Approximate values from a learned model for real and hypothetical materials.

crystal & functional & result \\
\hline
orthorhombic ZnSiN$_2$(010)/monoclinic In$_2$Ge$_2$O$_7$(010) heterostructure & ML-r2SCAN+rVV10 with HSE06 band edges & barrier height for holes going from ZnSiN$_2$ to In$_2$Ge$_2$O$_7$ 1.73 eV \\
rhombohedral CaCN$_2$(01$\bar{1}$2)/tetragonal BaO$_2$(001) heterostructure & ML-r2SCAN+rVV10 with HSE06 band edges & barrier height for holes going from CaCN$_2$ to BaO$_2$ 0.42 eV \\
orthorhombic CuSbS$_2$(001)/cubic SrTe(100) heterostructure & ML-r2SCAN+rVV10 with HSE06 band edges & barrier height for holes going from CuSbS$_2$ to SrTe -0.50 eV \\
rock-salt KI(110)/α-SrBr$_2$(001) heterostructure & ML-r2SCAN+rVV10 with HSE06 band edges & barrier height for holes going from KI to SrBr$_2$ 0.61 eV \\